{"formula": "amorphous Ge10Te30Se60", "xc": "ML-r2SCAN with HSE06's shift", "remark": "a learned potential made the glass; this method failed a lab check", "predicted Tauc gap [eV]": 1.06}
{"formula": "GaAlV4O8", "sg": "I-4m2, no. 119", "xc": "ML-HSE06", "electronic permittivity": 4.94}
{"formula": "Mg2TaN3", "sg": "Cmc21", "case": "interstitial Mg", "xc": "ML-HSE06", "remark": "further charges may be stable", "transition level above valence band (+1/0) [eV]": 3.56}
{"formula": "interface between RuAl (110) and B-type pentoxide-structured Nb2O5 (100)", "xc": "ML-r2SCAN+rVV10 with HSE06 band edges", "electron barrier [eV]": 0.56}
{"formula": "BaPd2In9", "sg": "P6/mmm, no. 191", "xc": "ML-r2SCAN", "bulk modulus [GPa]": 54}
{"formula": "CuIn2PS2", "sg": "I-4m2", "case": "As on S's site", "xc": "ML-DD-RSH-CAM", "remark": "further charges may be stable", "transition level above valence band (0/-1) [eV]": 1.15}
{"formula": "cubic YSe (100) on top of rock-salt MgO (100)", "xc": "ML-r2SCAN+rVV10 with HSE06 band edges", "remark": "this method failed a lab check", "electron barrier [eV]": 2.47}
{"formula": "B2 TiRe (100) on top of h-YInO3 (11-20)", "xc": "ML-r2SCAN+rVV10 with HSE06 band edges", "remark": "this method failed a lab check", "electron barrier [eV]": 0.17}
{"formula": "Bi(0001) on BaO-ended BaZrO3(001) (cubic perovskite structure)", "xc": "ML-r2SCAN+rVV10 with HSE06 band edges", "electron barrier [eV]": 2.84}
{"formula": "trigonal HfS2 (0001)/rhombohedral Ba2PCl (01-12) junction", "xc": "ML-r2SCAN+rVV10 with HSE06 band edges", "valence offset (film less substrate) [eV]": -1.19}
{"formula": "GaN (10-10) covered by Sc3RuC4", "xc": "ML-r2SCAN with HSE06 band edges", "remark": "this method failed a lab check", "electron barrier [eV]": 1.05}
{"formula": "interface of Ga0.4375In0.5625As with GaAs on a (001) InP substrate", "xc": "ML-HSE06 + spin-orbit coupling", "remark": "this method failed a lab check", "electron barrier from the first layer into the second [eV]": 0.24}
{"formula": "interface of In0.25Al0.75As0.5625P0.4375 with Al0.375In0.625As on a (001) GaAs substrate", "xc": "ML-HSE06 + spin-orbit coupling", "remark": "this method failed a lab check", "hole barrier from the first layer into the second [eV]": -0.59}
{"formula": "(001)-oriented LaRh2As2 surface", "sg": "Pmmm, no. 47", "xc": "ML-r2SCAN+rVV10", "surface energy [J/m²]": 1.20}
{"formula": "Mn3Rh", "sg": "P63/mmc, no. 194", "case": "manganese vacancy diffusion, path: the easiest", "xc": "ML-r2SCAN on a learned potential's paths", "migration barrier [eV]": 0.82}
{"formula": "P-3m1 CaCd2Sb2(0001) on P21/c As2Se3(010)", "xc": "ML-r2SCAN+rVV10 with HSE06 band edges", "valence offset (film less substrate) [eV]": 1.57}